Estimated by a model fitted to DFT

| crystal | symmetry | case | functional | remark | result |
|---|---|---|---|---|---|
| hexagonal carborundum (SiC) | P6$_3$mc, no. 186 | interstitial tungsten diffusion, 4H, 3+ charge state | ML-predicted r²SCAN | - | migration barrier 2.33 eV |
| anatase titania | - | calcium-yttrium pair (Ca$_\text{Ti}$–Y$_\text{Ti}$) | ML-estimated HSE06 | - | pairing energy for E$_F$ at the CBM (positive = bound) -0.23 eV |
| α-quartz SiO2 | P3221 | Na on Si's site next to P on Si's site | estimated HSE06 | - | pairing energy for Na$_\text{Si}^{0}$ + P$_\text{Si}^{+1}$ -> (Na$_\text{Si}$-P$_\text{Si}$)$^{+1}$ (positive = bound) 1.36 eV |
| C | Fd-3m | O on C's site next to interstitial Ni | estimated HSE06 | - | pairing energy for O$_\text{C}^{0}$ + Ni$_\text{i}^{0}$ -> (O$_\text{C}$-Ni$_\text{i}$)$^{0}$ (positive = bound) 2.72 eV |
| zinc-blende ZnS | F-43m, no. 216 | copper-sodium pair (Cu$_\text{Zn}$–Na$_\text{Zn}$) | surrogate HSE06 | shallow levels aren't counted | E$_{CBM}$ - E(-1/-2) 1.95 eV |
| monoclinic ordered Hf$_{0.5}$Zr$_{0.5}$O$_2$ | Pc, no. 7 | magnesium-zinc pair (Mg$_\text{Hf}$–Zn$_\text{Zr}$), alloy with ordered site occupancy | ML-HSE06 | - | pairing energy for Mg$_\text{Hf}^{-2}$ + Zn$_\text{Zr}^{-2}$ -> (Mg$_\text{Hf}$-Zn$_\text{Zr}$)$^{-4}$ (positive = bound) -0.44 eV |
| diamond cubic elemental silicon | Fd-3m, no. 227 | silver-sodium pair (Ag$_\text{Si}$–Na$_\text{i}$) | surrogate HSE06 | - | pairing energy for Ag$_\text{Si}^{-1}$ + Na$_\text{i}^{+1}$ -> (Ag$_\text{Si}$-Na$_\text{i}$)$^{0}$ (positive = bound) 0.79 eV |
| zinc-blende Si$_{0.5}$Ge$_{0.5}$ | - | boron-strontium pair (B$_\text{Si}$–Sr$_\text{Si}$), alloy with ordered site occupancy | ML-predicted HSE06 | shallow levels aren't counted | E(-1/-2) - E$_{VBM}$ 0.79 eV |
| Cu2O | Pn-3m | Ga on Cu's site next to In on Cu's site | ML-predicted HSE06 | shallow levels aren't counted | E$_{CBM}$ - E(+1/0) 0.72 eV |
| wurtzite gallium(III) nitride | - | carbon-tantalum pair (C$_\text{Ga}$–Ta$_\text{Ga}$) | ML-predicted HSE06 | - | pairing energy for C$_\text{Ga}^{+1}$ + Ta$_\text{Ga}^{0}$ -> (C$_\text{Ga}$-Ta$_\text{Ga}$)$^{+1}$ (positive = bound) 0.94 eV |
| cubic yttrium(III) oxide | Ia-3, no. 206 | chlorine-vacancy pair (Cl$_\text{O}$–V$_\text{O}$) | estimated HSE06 | shallow levels aren't counted | E$_{CBM}$ - E(+3/+2) 2.63 eV |
| monoclinic zirconium oxide | - | carbon-cobalt pair (C$_\text{O}$–Co$_\text{i}$) | estimated HSE06 | - | pairing energy for C$_\text{O}^{-1}$ + Co$_\text{i}^{+1}$ -> (C$_\text{O}$-Co$_\text{i}$)$^{0}$ (positive = bound) 1.83 eV |
| germanium-I | - | palladium-silicon pair (Pd$_\text{Ge}$–Si$_\text{Ge}$) | ML-predicted HSE06 | - | pairing energy for Pd$_\text{Ge}^{-2}$ + Si$_\text{Ge}^{0}$ -> (Pd$_\text{Ge}$-Si$_\text{Ge}$)$^{-2}$ (positive = bound) -0.07 eV |
| baddeleyite-type hafnium dioxide | - | boron-silicon pair (B$_\text{Hf}$–Si$_\text{Hf}$) | ML-predicted HSE06 | shallow levels aren't counted | E(+3/+2) - E$_{VBM}$ 0.09 eV |
| 2H-tungsten(IV) selenide | - | arsenic-carbon pair (As$_\text{W}$–C$_\text{i}$) | estimated HSE06 | - | pairing energy for As$_\text{W}^{-1}$ + C$_\text{i}^{+2}$ -> (As$_\text{W}$-C$_\text{i}$)$^{+1}$ (positive = bound) 1.64 eV |
| alpha-aluminium oxide | R-3c, no. 167 | indium-potassium pair (In$_\text{Al}$–K$_\text{i}$) | ML-predicted HSE06 | - | pairing energy for In$_\text{Al}^{0}$ + K$_\text{i}^{+1}$ -> (In$_\text{Al}$-K$_\text{i}$)$^{+1}$ (positive = bound) 0.11 eV |